Estimates for ideal, clean interfaces

scandium trialuminide (110) on top of NbIr3(100) | ML-predicted r2SCAN+rVV10 | work of interfacial separation: 4.98 J m-2